Neural-network predictions for possibly hypothetical materials (not first-principles results):

With ML-DFT (r2SCAN), we obtain for AlCd6BP2O14 in P-1 a theoretical density of 5.54 g/cm^3. With ML-DFT (r2SCAN), we obtain for Zr8S13F in R3 a theoretical density of 4.16 g/cm^3.